# Learned estimates of DFT results for real and hypothetical materials

1. Al0.1875Ga0.8125Sb/In0.0625Al0.4375Ga0.5Sb on InP(001): ML-HSE06+SOC (remark: this method failed a lab check) valence band offset (Al0.1875Ga0.8125Sb relative to In0.0625Al0.4375Ga0.5Sb) 0.08 eV
2. In0.4375Ga0.5625As0.375Sb0.625/AlxGa1−xSb (x = 0.8125) grown on InAs(001): ML-HSE06+SOC (remark: this method failed a lab check) valence band offset (In0.4375Ga0.5625As0.375Sb0.625 relative to Al0.8125Ga0.1875Sb) 0.20 eV
3. AlAs1−xSbx (x = 0.75)/AlAs1−xSbx (x = 0.9375) grown on InAs(001): ML-HSE06+SOC (remark: this method failed a lab check) valence band offset (AlAs0.25Sb0.75 relative to AlAs0.0625Sb0.9375) -0.09 eV
4. AlxGa1−xN (x = 0.1875)/In0.125Al0.3125Ga0.5625N grown on AlN(0001): ML-HSE06+SOC (remark: this method failed a lab check) valence band offset (Al0.1875Ga0.8125N relative to In0.125Al0.3125Ga0.5625N) -0.14 eV
5. Al0.625Ga0.375As/MgS0.625Te0.375 on InP(110): ML-HSE06+SOC (remark: this method failed a lab check) valence band offset (Al0.625Ga0.375As relative to MgS0.625Te0.375) 0.95 eV
6. Hg0.375Zn0.625Te/MgTe on GaSb(110): ML-HSE06+SOC (remark: this method failed a lab check) valence band offset (Hg0.375Zn0.625Te relative to MgTe) 0.90 eV
7. InAs/In0.1875Al0.3125Ga0.5As0.8125P0.1875 grown on InP(001): ML-HSE06+SOC (remark: this method failed a lab check) valence band offset (InAs relative to In0.1875Al0.3125Ga0.5As0.8125P0.1875) 0.23 eV
8. InxGa1−xP (x = 0.5625)/Hg0.5Zn0.375Mg0.125S grown on Si0.75Ge0.25(001): ML-HSE06+SOC (remark: this method failed a lab check) valence band offset (In0.5625Ga0.4375P relative to Hg0.5Zn0.375Mg0.125S) 0.65 eV
9. GaSb/In0.125Al0.75Ga0.125As0.5Sb0.5 grown on In0.625Ga0.375As0.5625Sb0.4375(001): ML-HSE06+SOC (remark: this method failed a lab check) valence band offset (GaSb relative to In0.125Al0.75Ga0.125As0.5Sb0.5) 0.51 eV
10. Si0.40625Ge0.59375/Hg0.125Zn0.875Se on AlAs(110): ML-HSE06+SOC (remark: this method failed a lab check) valence band offset (Si0.40625Ge0.59375 relative to Hg0.125Zn0.875Se) 1.06 eV
11. AlSb/InxAl1−xSb (x = 0.375) grown on GaSb(110): ML-HSE06+SOC (remark: this method failed a lab check) valence band offset (AlSb relative to In0.375Al0.625Sb) -0.30 eV
12. In0.625Al0.375As0.25P0.75/HgS on Ge(110): ML-HSE06+SOC (remark: this method failed a lab check) valence band offset (In0.625Al0.375As0.25P0.75 relative to HgS) 0.08 eV
13. In0.375Al0.5Ga0.125N/Al0.125Ga0.875N on In0.3125Al0.6875N(0001): ML-HSE06+SOC (remark: this method failed a lab check) valence band offset (In0.375Al0.5Ga0.125N relative to Al0.125Ga0.875N) 0.12 eV
14. HgxZn1−xSe (x = 0.5625)/HgxMg1−xSe (x = 0.1875) grown on InP(001): ML-HSE06+SOC (remark: this method failed a lab check) valence band offset (Hg0.5625Zn0.4375Se relative to Hg0.1875Mg0.8125Se) 0.72 eV
15. In0.3125Ga0.6875As0.375P0.625/Zn0.125Cd0.4375Mg0.4375S grown on AlAs0.875P0.125(001): ML-HSE06+SOC (remark: this method failed a lab check) valence band offset (In0.3125Ga0.6875As0.375P0.625 relative to Zn0.125Cd0.4375Mg0.4375S) 1.60 eV
16. InxAl1−xP (x = 0.875)/In0.6875Al0.3125As0.75Sb0.25 grown on In0.25Al0.75As(001): ML-HSE06+SOC (remark: this method failed a lab check) valence band offset (In0.875Al0.125P relative to In0.6875Al0.3125As0.75Sb0.25) -0.87 eV
17. GaAs1−xPx (x = 0.3125)/Si grown on Si0.75Ge0.25(001): ML-HSE06+SOC (remark: this method failed a lab check) valence band offset (GaAs0.6875P0.3125 relative to Si) 0.26 eV
18. InxGa1−xAs (x = 0.25)/AlxGa1−xAs (x = 0.5) grown on In0.375Al0.625As(001): ML-HSE06+SOC (remark: this method failed a lab check) valence band offset (In0.25Ga0.75As relative to Al0.5Ga0.5As) 0.20 eV
19. AlxGa1−xSb (x = 0.125)/AlxGa1−xSb (x = 0.5) grown on GaAs0.1Sb0.9(110): ML-HSE06+SOC (remark: this method failed a lab check) valence band offset (Al0.125Ga0.875Sb relative to Al0.5Ga0.5Sb) 0.15 eV
20. HgxMg1−xSe (x = 0.3125)/InxAl1−xAs (x = 0.625) grown on InP(001): ML-HSE06+SOC (remark: this method failed a lab check) valence band offset (Hg0.3125Mg0.6875Se relative to In0.625Al0.375As) -0.88 eV
21. AlAs0.25P0.3125Sb0.4375/AlAs1−xSbx (x = 0.1875) grown on InP(001): ML-HSE06+SOC (remark: this method failed a lab check) valence band offset (AlAs0.25P0.3125Sb0.4375 relative to AlAs0.8125Sb0.1875) 0.10 eV
22. Si1−xGex (x = 0.3125)/AlP grown on Si(001): ML-HSE06+SOC (remark: this method failed a lab check) valence band offset (Si0.6875Ge0.3125 relative to AlP) 1.04 eV
23. InxGa1−xSb (x = 0.3125)/In0.1875Al0.8125As0.125Sb0.875 grown on InAs(001): ML-HSE06+SOC (remark: this method failed a lab check) valence band offset (In0.3125Ga0.6875Sb relative to In0.1875Al0.8125As0.125Sb0.875) 0.50 eV
24. In0.375Al0.625P/In0.25Al0.3125Ga0.4375As0.0625P0.9375 on GaP(001): ML-HSE06+SOC (remark: this method failed a lab check) valence band offset (In0.375Al0.625P relative to In0.25Al0.3125Ga0.4375As0.0625P0.9375) -0.18 eV
25. In0.25Al0.5Ga0.25Sb/InAs1−xPx (x = 0.25) grown on InP(001): ML-HSE06+SOC (remark: this method failed a lab check) valence band offset (In0.25Al0.5Ga0.25Sb relative to InAs0.75P0.25) 0.75 eV
26. GaAs1−xSbx (x = 0.1875)/InxGa1−xP (x = 0.5) grown on AlP(001): ML-HSE06+SOC (remark: this method failed a lab check) valence band offset (GaAs0.8125Sb0.1875 relative to In0.5Ga0.5P) 0.83 eV
27. In0.6875Al0.3125As0.8125P0.1875/GaAs1−xSbx (x = 0.9375) grown on InP(001): ML-HSE06+SOC (remark: this method failed a lab check) valence band offset (In0.6875Al0.3125As0.8125P0.1875 relative to GaAs0.0625Sb0.9375) -1.01 eV
28. In0.125Al0.875As0.375P0.625/AlAs0.625Sb0.375 on In0.875Al0.125P(001): ML-HSE06+SOC (remark: this method failed a lab check) valence band offset (In0.125Al0.875As0.375P0.625 relative to AlAs0.625Sb0.375) -0.50 eV
29. In0.8125Ga0.1875As0.5P0.5/In0.4375Al0.5625As0.875P0.125 on Ge(110): ML-HSE06+SOC (remark: this method failed a lab check) valence band offset (In0.8125Ga0.1875As0.5P0.5 relative to In0.4375Al0.5625As0.875P0.125) 0.22 eV
30. In0.25Ga0.75N/In0.25Ga0.75As0.625P0.375 on GaAs(110): ML-HSE06+SOC (remark: this method failed a lab check) valence band offset (In0.25Ga0.75N relative to In0.25Ga0.75As0.625P0.375) -0.45 eV
31. InxGa1−xP (x = 0.5)/AlAs1−xSbx (x = 0.5) grown on GaAs(001): ML-HSE06+SOC (remark: this method failed a lab check) valence band offset (In0.5Ga0.5P relative to AlAs0.5Sb0.5) -0.71 eV
32. ZnS0.375Te0.625/In0.5Ga0.5P on GaAs(001): ML-HSE06+SOC (remark: this method failed a lab check) valence band offset (ZnS0.375Te0.625 relative to In0.5Ga0.5P) 0.38 eV